{"compound": "orthorhombic TiFeSiCu", "space_group": "Pmmm", "method": "ML-r2SCAN meta-GGA", "interband ε2 (1.25 eV)": 30.0}
{"compound": "triclinic CeTi3O8", "space_group": "P1", "method": "ML-HSE06 hybrid DFT", "reflectance below the gap": 0.164}
{"compound": "rhombohedral Mg2InCr3O8", "space_group": "R-3m", "method": "ML-r2SCAN meta-GGA", "largest spin moment within a sphere [μB]": 2.41}
{"compound": "tetragonal CoMnSe2F", "space_group": "P4/nmm", "method": "ML-r2SCAN+rVV10", "reflectance (650 nm) [%]": 37.6}
{"compound": "Tl2Hg3Cl8", "space_group": "C2/m", "method": "ML-r2SCAN+rVV10 shifted to the HSE06 gap", "onset of direct absorption at 1 per μm [eV]": 3.99}
{"compound": "trigonal CdCeCl6", "space_group": "P-31c", "method": "ML-r2SCAN+rVV10 shifted to the HSE06 gap", "efficiency of an ideal solar cell 0.5 μm thick by direct absorption [%]": 3.3}
{"compound": "P42/mnm GeO2(100) on R-3m RbTmS2(10-11)", "method": "ML-r2SCAN+rVV10 with HSE06 band edges", "remark": "4f levels left out", "conduction offset (film less substrate) [eV]": -2.31}
{"compound": "monoclinic Sm5Pt2O12", "space_group": "C2/m", "method": "ML-r2SCAN meta-GGA", "hydrostatic bulk modulus [GPa]": 155}
{"compound": "hexagonal Cr2AlC(0001)/cubic MgAl2O4(111), lattice match 2", "method": "ML-r2SCAN+rVV10", "interface dipole [eV]": 3.95}
{"compound": "Fm-3m Au(111) on P-421m BaSe3(001)", "method": "ML-r2SCAN+rVV10", "shortest distance across [Å]": 2.58}
{"compound": "MoNiIr", "space_group": "P21/m", "method": "ML-r2SCAN meta-GGA", "mean sound speed [km/s]": 3.28}
{"compound": "triclinic Zr11P5H29C12S2N2", "space_group": "P-1", "method": "ML-r2SCAN+rVV10 shifted to the HSE06 gap", "direct absorption at 589 nm [per μm]": 0.4}
{"compound": "orthorhombic dicalcium stannide (Ca2Sn)", "space_group": "Pnma", "method": "ML-HSE06 hybrid DFT", "estimated least direct gap with spin-orbit coupling [eV]": 0.49}
{"compound": "tetragonal Sm3CuIr2Ru3", "space_group": "P4/nmm", "method": "ML-r2SCAN meta-GGA", "mean sound speed [km/s]": 2.30}
{"compound": "monoclinic BiMnS2(110) surface", "space_group": "C2/m", "method": "ML-r2SCAN+rVV10", "tensile surface stress averaged over directions [N/m]": 0.38}
{"compound": "orthorhombic Ti9Ni6Ag4Ge12", "space_group": "Pmmm", "method": "ML-r2SCAN meta-GGA", "interband ε2 (0.75 eV)": 41.8}